compound, method, remark, result
orthorhombic CaZrO3(001) with a monoclinic Cu2GeS3(010) overlayer, ML-r2SCAN+rVV10 with HSE06 band edges, -, band offset VBM(Cu2GeS3) − VBM(CaZrO3) 3.02 eV
chalcopyrite CuAlTe2(110) with a rhombohedral Bi2Te3(0001) overlayer, ML-r2SCAN+rVV10 with HSE06 band edges, -, band offset VBM(Bi2Te3) − VBM(CuAlTe2) -0.43 eV
cubic SrTiO3(110) with a tetragonal AgIn5Se8(001) overlayer, ML-r2SCAN+rVV10 with HSE06 band edges, -, band offset VBM(AgIn5Se8) − VBM(SrTiO3) 1.26 eV
orthorhombic CsO(010) with a tetragonal Cu2ZnGeS4(001) overlayer, ML-r2SCAN+rVV10 with HSE06 band edges, -, band offset VBM(Cu2ZnGeS4) − VBM(CsO) -0.33 eV
tetragonal Ba2CaWO6(001) with a cubic La2Hf2O7(110) overlayer, ML-r2SCAN+rVV10 with HSE06 band edges, -, band offset VBM(La2Hf2O7) − VBM(Ba2CaWO6) -0.07 eV
cubic ErNiSb(100) with a cubic SiGe(110) overlayer, ML-r2SCAN+rVV10 with HSE06 band edges, 4f levels left out, band offset VBM(SiGe) − VBM(ErNiSb) -0.01 eV
F-43m CdTe(100) on P63/mmc WSe2(0001), ML-r2SCAN+rVV10 with HSE06 band edges, -, band offset VBM(CdTe) − VBM(WSe2) 0.22 eV
rhombohedral AgScO2(0001) with a cubic GaSb(100) overlayer, ML-r2SCAN+rVV10 with HSE06 band edges, -, band offset VBM(GaSb) − VBM(AgScO2) 1.97 eV